Rb2ZrBr6 (space group Fm-3m) by ML-r2SCAN+rVV10 → cell volume per atom 33 A^3/atom